Estimates from a network trained on simulations for real and hypothetical materials

amorphous Ge18Sb34S44Te4 by an ML model of a learned potential => mass density 4.28 g/cm^3
amorphous AlTaSiON (13.1 at.% Al, 12.8 at.% Ta, 10.6 at.% Si, 45.1 at.% O and 18.4 at.% N) by an ML model of a learned potential => mass density 4.90 g/cm^3
amorphous silicon yttrium lanthanum oxide (Y/(Si+Y+La) = 0.35, La/(Si+Y+La) = 0.15) by an ML model of a learned potential => mass density 4.06 g/cm^3
amorphous As81La19 oxide by an ML model of a learned potential => mass density 4.13 g/cm^3
amorphous Si89Mg11 oxynitride with 22% N by an ML model of a learned potential => mass density 2.49 g/cm^3
amorphous Se-As-Ge-Si (20 at.% As, 16 at.% Ge and 10 at.% Si, balance Se) by an ML model of a learned potential => mass density 3.95 g/cm^3
amorphous AlSiLaON (23 at.% Al, 14.8 at.% Si, 3.3 at.% La, 38.2 at.% O and 20.6 at.% N) by an ML model of a learned potential => mass density 3.28 g/cm^3
amorphous Si59Al30Ti11 oxynitride with 5% N by an ML model of a learned potential => mass density 2.47 g/cm^3
amorphous Te-Se-Si (31 at.% Se and 17 at.% Si, balance Te) by an ML model of a learned potential => mass density 4.50 g/cm^3
amorphous Se-As-Ge (18 at.% As and 13 at.% Ge, balance Se) by an ML model of a learned potential => mass density 4.06 g/cm^3
amorphous germanium aluminum oxide (Al/(Ge+Al) = 0.28) by an ML model of a learned potential => mass density 3.18 g/cm^3
amorphous Te-Si-As (30 at.% Si and 28 at.% As, balance Te) by an ML model of a learned potential => mass density 4.35 g/cm^3
amorphous ScSiSrON (21.3 at.% Sc, 15.3 at.% Si, 3.6 at.% Sr, 47.3 at.% O and 12.6 at.% N) by an ML model of a learned potential => mass density 3.47 g/cm^3
amorphous germanium yttrium magnesium oxide (Y/(Ge+Y+Mg) = 0.44, Mg/(Ge+Y+Mg) = 0.05) by an ML model of a learned potential => mass density 4.41 g/cm^3
amorphous Se-As-Si-Sb (34 at.% As, 15 at.% Si and 9 at.% Sb, balance Se) by an ML model of a learned potential => mass density 4.01 g/cm^3
amorphous silicon lanthanum yttrium oxide (Si0.82La0.11Y0.07O1.91) by an ML model of a learned potential => mass density 2.83 g/cm^3
amorphous Ga-Se-S (20 at.% Se and 8 at.% S, balance Ga) by an ML model of a learned potential => mass density 4.60 g/cm^3
amorphous As87Mg13 oxide by an ML model of a learned potential => mass density 3.48 g/cm^3
amorphous SiTaTiON (26 at.% Si, 7.2 at.% Ta, 2.9 at.% Ti, 40.3 at.% O and 23.7 at.% N) by an ML model of a learned potential => mass density 3.84 g/cm^3
amorphous As46Se54 by an ML model of a learned potential => mass density 4.25 g/cm^3
amorphous Se-Te-As-S (16 at.% Te, 16 at.% As and 11 at.% S, balance Se) by an ML model of a learned potential => mass density 4.30 g/cm^3
amorphous Si91La9 oxide by an ML model of a learned potential => mass density 2.53 g/cm^3
amorphous As15Ge25S42Se18 by an ML model of a learned potential => mass density 3.25 g/cm^3
amorphous S-Se-Ga (15 at.% Se and 13 at.% Ga, balance S) by an ML model of a learned potential => mass density 2.67 g/cm^3
amorphous silicon yttrium strontium oxide (Y/(Si+Y+Sr) = 0.24, Sr/(Si+Y+Sr) = 0.06) by an ML model of a learned potential => mass density 3.07 g/cm^3
amorphous silicon aluminum oxide (Si0.98Al0.02O1.99) by an ML model of a learned potential => mass density 2.18 g/cm^3
amorphous As-Te-Ge-Se (31 at.% Te, 19 at.% Ge and 8 at.% Se, balance As) by an ML model of a learned potential => mass density 4.95 g/cm^3
amorphous SiTaON (26.1 at.% Si, 9.7 at.% Ta, 39.8 at.% O and 24.4 at.% N) by an ML model of a learned potential => mass density 4.18 g/cm^3
amorphous Se-Ge-Sb (21 at.% Ge and 17 at.% Sb, balance Se) by an ML model of a learned potential => mass density 4.55 g/cm^3
amorphous As-S-Ge (44 at.% S and 4 at.% Ge, balance As) by an ML model of a learned potential => mass density 3.36 g/cm^3
amorphous Si85Al15 oxynitride with 37% N by an ML model of a learned potential => mass density 2.65 g/cm^3
amorphous silicon aluminum tantalum oxide (Si0.8Al0.13Ta0.07O1.97) by an ML model of a learned potential => mass density 2.56 g/cm^3